Estimated by a model fitted to DFT

formula, functional, remark, work of separation [J/m²]
cubic LaRh2 (111)/cubic PrPt2 (111) interface, ML-predicted r2SCAN+rVV10, -, 3.82
tetragonal NbP (001)/SiC (100) [F-43m] interface, ML-predicted r2SCAN+rVV10, this method failed a lab check: work of separation, 5.33
P21/m Pt6Si5(001) on R-3m KYS2(0001), ML-predicted r2SCAN+rVV10, this method failed a lab check: work of separation, 0.4
tetragonal W5Si3 (100)/hexagonal NbAu2 (10-11) interface, ML-predicted r2SCAN+rVV10, -, 3.05